AgSb(WO₄)₂ [R3̄] by ML-r²SCAN -> predicted electronic band gap 2.99 eV